Sc17TiTe18N2 (space group C2/m) by ML-r2SCAN meta-GGA => reflectance (550 nm) 31.8 %